Surrogate-model predictions

Calculations on the vacancy-silicon pair (Vac_Te–Si_Cd) in zinc-blende CdTe with ML-HSE06 yield a pair binding energy (E_F at the VBM, positive if bound) of -2.07 eV.
Calculations on vacancy-mediated nickel diffusion on the silicon sublattice in SiC in P63mc (4H, q=+2) with ML-HSE06 yield a migration barrier of 4.78 eV.
With ML-predicted HSE06, we obtain for the sodium-sodium pair (Na_i–Na_Hf) in baddeleyite-type HfO2 a pair binding energy (neutral pair from neutral constituents, positive if bound) of 5.44 eV.
Calculations on the chlorine-tin pair (Cl_i–Sn_Ga) in wurtzite GaN with ML-estimated HSE06 yield a pair binding energy (E_F at the CBM, positive if bound) of 0.6 eV.
With ML-estimated HSE06, we obtain for the carbon-sodium pair (C_i–Na_La) in A-type La2O3 a pair binding energy (neutral pair from neutral constituents, positive if bound) of 5.29 eV.
Calculations on the silicon-sulfur pair (Si_B–S_As) in cubic BAs with ML-estimated HSE06 yield a pair binding energy ((S_As–Si_B)^{••} formed from S_As^{•} + Si_B^{•}, positive if bound) of -0.53 eV.
Calculations on the chromium-calcium pair (Cr_i–Ca_Si) in α-quartz SiO2 in P3221 with estimated HSE06 yield a pair binding energy ((Ca_Si–Cr_i)^{×} formed from Ca_Si′ + Cr_i^{•}, positive if bound) of 3.58 eV.
Calculations on tin interstitial migration in ZrO2 in P42/nmc (tetragonal, q=+2) with ML-predicted HSE06 yield a migration barrier of 1.96 eV.
Calculations on As on Al's site next to Y on Al's site in α-Al2O3 in R-3c with ML-estimated HSE06 yield a pair binding energy (neutral pair from neutral constituents, positive if bound) of 0.22 eV.
With ML-r2SCAN, we obtain for Se migration by the interstitial mechanism in HfSiO4 in I41/amd (zircon-type, charge +2) a migration barrier of 1.06 eV.
Calculations on the sodium-silicon pair (Na_i–Si_Ge) in α-quartz GeO2 in P3121 with ML-estimated HSE06 yield a pair binding energy ((Si_Ge–Na_i)^{•} formed from Si_Ge^{×} + Na_i^{•}, positive if bound) of -0.03 eV.
With surrogate HSE06, we obtain for B on Ti's site next to a vacancy of O in rutile TiO2 in P42/mnm a pair binding energy ((B_Ti–Vac_O)^{×} formed from B_Ti′ + Vac_O^{•}, positive if bound) of 0.37 eV.
With ML-HSE06, we obtain for the tin-tin pair (Sn_Zn–Sn_In) in InGaZnO4 in P2/m (atomically ordered alloy) a pair binding energy ((Sn_In–Sn_Zn)^{•} formed from Sn_In^{•} + Sn_Zn^{•} + e⁻, positive if bound) of -0.31 eV.
With ML-predicted HSE06, we obtain for the indium-carbon pair (In_Zr–C_O) in ordered Hf0.5Zr0.5O2 in Pc (atomically ordered alloy) a pair binding energy (neutral pair from neutral constituents, positive if bound) of 3.01 eV.
Calculations on the iron-chlorine pair (Fe_i–Cl_i) in c-Si with surrogate HSE06 yield a pair binding energy ((Cl_i–Fe_i)^{••} formed from Cl_i^{•} + Fe_i^{•}, positive if bound) of 0.01 eV.
With ML-estimated HSE06, we obtain for the potassium-nitrogen pair (K_i–N_O) in bixbyite In2O3 a pair binding energy (neutral pair from neutral constituents, positive if bound) of 1.18 eV.
Calculations on the lithium-aluminum pair (Li_i–Al_Si) in beta-Si3N4 with ML-HSE06 (remark: shallow levels aren't counted) yield an ε(0/2-) − E_v of 5.25 eV.
Calculations on the nitrogen-carbon pair (N_Ge–C_Si) in zinc-blende Si0.5Ge0.5 (atomically ordered alloy) with ML-estimated HSE06 yield a pair binding energy (E_F at the VBM, positive if bound) of -0.03 eV.
With ML-estimated HSE06, we obtain for the vacancy-gallium pair (Vac_N–Ga_N) in wurtzite AlN (remark: shallow levels aren't counted) an ε(2+/+) − E_v of 1.77 eV.
With ML-estimated HSE06, we obtain for the oxygen-magnesium pair (O_i–Mg_Sn) in rutile SnO2 (remark: shallow levels aren't counted) an ε(+/0) − E_v of 0.62 eV.
Calculations on Y on C's site next to interstitial Ni in C in Fd-3m with ML-estimated HSE06 yield a pair binding energy (neutral pair from neutral constituents, positive if bound) of 2.98 eV.
Calculations on the tellurium-boron pair (Te_O–B_Sn) in α-SnO with estimated HSE06 (remark: shallow levels aren't counted) yield an E_c − ε(0/-) of 0.17 eV.
With estimated HSE06, we obtain for B migration by the vacancy mechanism in MgO in Fm-3m (rock-salt, on Mg's site, paired with a vacancy of Mg, charge -1) a migration barrier of 2.01 eV.
Calculations on the nitrogen-hafnium pair (N_i–Hf_Ga) in beta-Ga2O3 in C2/m with ML-predicted HSE06 yield a pair binding energy ((Hf_Ga–N_i)^{•} formed from Hf_Ga^{•} + N_i^{×}, positive if bound) of 0.18 eV.